ML-DFT-r2SCAN gives RuBaAl$_{2}$ (Fm$\bar{3}$m) a wavelength (dip in reflectance) of 531 nm.
ML-r2SCAN+rVV10 shifted to the HSE06 gap gives Ca$_{2}$AuBSe$_{4}$ (I$\bar{4}$2m) a refractive index at 589 nm (across c) of 3.0.
ML-DFT-r2SCAN predicts that NaNdO2 (R-3m) has an elastic constant (C44) of 31 GPa.
ML-r2SCAN+rVV10 shifted to the HSE06 gap predicts that CsCa3MgBi3I12 (P63/mmc) has a birefringence at 589 nm of 0.13.
ML-DFT-r2SCAN predicts that Mn$_{5}$Ga$_{3}$ (P4/mmm) has an absorption of a small sphere in water (400 to 700 nm) of 16 μm²/μm³.
ML-DFT-r2SCAN predicts that Ga2WSi2 (P4/mbm) has a longitudinal sound speed of 5.6 km/s.
ML-DFT-r2SCAN predicts that Si4Sn7O22 (P42/mnm) (at 300 K) has an isochoric heat capacity of 2.7 MJ/(m³ K).
ML-DFT-r2SCAN predicts that Nd$_{2}$TeO$_{6}$ (P2$_{1}$2$_{1}$2$_{1}$) has a hole density of states mass of 15 m_e.
ML-r2SCAN+U gives KMn(CO$_{3}$)Br (P$\bar{6}$c2) a Poisson ratio of 0.32.
ML-r2SCAN shifted to the HSE06 gap predicts that P$_{2}$MnO$_{4}$ (I4$_{1}$/a) has a refractive index at 589 nm (along c) of 1.8.
ML-r2SCAN+rVV10 with HSE06 band edges predicts that a substitutional F impurity at the Se site in RbAgSe$_{4}$ (P2$_{1}$2$_{1}$2$_{1}$) (in the growth that favours it most) (remark: further charges may be stable) has a formation energy with Fermi level at valence band top (charge -1) of 2.2 eV.
ML-r2SCAN+rVV10 and r2SCAN gives Fr2P3 (Fmmm) a mean longitudinal polar phonon of 13 meV.
ML-DFT-r2SCAN predicts that NaCa2AlO4 (I-42m) has a hole density of states mass of 6 m_e.
ML-DFT-r2SCAN predicts that Hf$_{3}$Ir$_{4}$Ge$_{4}$ (I4/mmm) has an elastic constant (C12) of 161 GPa.
ML-DFT-r2SCAN gives CNb$_{3}$Ir$_{4}$ (P4/mmm) an elastic constant (C44) of 149 GPa.
ML-DFT-HSE06 predicts that a (10$\bar{1}$4) slab of NiGeO$_{3}$ (R$\bar{3}$) (from the bulk band edges) has an electron affinity of 3.7 eV.
ML-DFT-r2SCAN predicts that La$_{6}$Fe$_{22}$Ag (Fm$\bar{3}$m) has a vibrational free energy (100 K) of 23 meV/atom.
ML-r2SCAN+rVV10 predicts that Y$_{6}$Zr$_{2}$Bi$_{11}$Sb$_{5}$ (Cmmm) has a resistivity times mean free path along worst axis of 56 ×10⁻¹⁶ Ω m².
ML-r2SCAN+rVV10 with HSE06 band edges gives a P6$_{3}$/mmc Ti$_{2}$AlC(0001)/R3m GeTe(11$\bar{2}$0) stack (remark: this method failed a lab check) a hole barrier of 0.3 eV.
ML-r2SCAN+U predicts that NiMn$_{2}$Ti$_{3}$(AsO$_{4}$)$_{6}$ (P2$_{1}$/c) has a Debye temperature of the mean phonon frequency of 781 K.
ML-r2SCAN+rVV10 predicts that Mn$_{2}$Te$_{2}$S (R$\bar{3}$m) has a magnetisation of 0.79 T.
ML-DFT-r2SCAN predicts that NdP$_{5}$ (P2$_{1}$/m) (at 300 K) has a four phonon percent of heat carrying phonons scattering of 4.1.
ML-r2SCAN+rVV10 and r2SCAN gives Ba(PBr$_{6}$)$_{2}$ (P1) a total infrared intensity of 1814 km/mol.
ML-DFT-r2SCAN predicts that Na$_{2}$PbO$_{2}$ (C2/c) has a Debye temperature of 245 K.